Learned estimates of DFT results for possibly hypothetical materials (not first-principles results):

Formula	Symmetry	System	Theory	Formation energy E$_{f}$ [eV]
C$_{2}$H$_{5}$RbN$_{3}$O$_{4}$PS	P$\bar{1}$	neutral O-site vacancy, O-rich	ML-r²SCAN+rVV10	3.56
Au$_{3}$HgIr$_{4}$O$_{12}$	Cmc2$_{1}$	neutral O-site vacancy, O-rich	ML-r2SCAN	1.86